Surrogate-model predictions

[ML-r2SCAN+rVV10] TaNi₂(112) (I4/mmm) grown on PtCoO₂(112̄0) (R3̄m): work of separation = 4.38 J m-2